Estimates, from a fitted model

Columns: ML-estimated smallest direct gap [electron volts]; ML-estimated Young's modulus [GPa]
Sr4S3: 1.4 55
Ga0.09Al0.91N: 5.8 308
MgErCuSe3: 2.1 71
Ga1.89Fe0.11O3: 4.3 214
Ge0.47Sn0.53S: 1.4 48.2
Mg2NI: 3.4 97
Nb2AsN7: 2.5 185
Gd3TaO7: 4.6 195
Ba5Fe4Se11: 0.9 44.9
Cu2YVO6: 2.4 103
GeS0.83Se0.17: 1.5 53
Ni0.89Cr0.11MoO4: 2.7 120
P21/c InN2SeS2Cl5: 3.3 14.5
Sr3Rb3Tm3GeSe11: 2.7 47.0
P21/m Na3NiSCO7: 4.8 64
KTiF2S8: 2.3 26.2
Si0.059Ge0.926Ga0.0022Sn0.0127: 0.9 111
EuSe3: 0.9 52
Rb2RhC2: 2.1 38.1
LaTeI: 2.2 40.7
BiSF: 2.4 55
Cs2BiAgI4Br2: 2.1 21.5
AlB3WN6: 3.6 205
Ag1.8S0.8Se0.2: 1.2 35.5
Pmmn CoOF: 2.4 116
(CH3ZnH3)3Bi2Cl9: 4.2 16.2
Tm3LaS6: 2.1 89
Ba3Ag2Sn2Se8: 1.8 48.1
Li5.64Na0.36PS5Cl: 4.2 40.6
Cm Ga13Tl3S21: 3.5 53
Cmcm CaBiCuS3: 1.9 66
YH4C4N2Cl3: 4.7 20.0